Within ML-r2SCAN, BaCr$_2$Sr$_2$ [No. 127] is found to have a spin polarisation P(E$_F$) of -3 %.